Surrogate-model predictions

We ran estimated r2SCAN+rVV10 on a Hf2Ge(101) (I4/mcm)/HfSi(210) (Pnma) junction and found that its work of interfacial separation is 3.05 J/m^2. When a CoSi(110) (P2_13)/NdRhO3(100) (Pnma) junction is calculated with estimated r2SCAN+rVV10 (remark: this method failed a lab check: work of separation), the work of interfacial separation is 2.82 J/m^2. When a Cu2GeTe3(010) (Imm2)/LuPd(111) (Pm-3m) junction is calculated with estimated r2SCAN+rVV10, the work of interfacial separation is 2.12 J/m^2. When a Dy(0001) (P6_3/mmc)/RuAl(110) (Pm-3m) junction is calculated with estimated r2SCAN+rVV10, the work of interfacial separation is 3.78 J/m^2.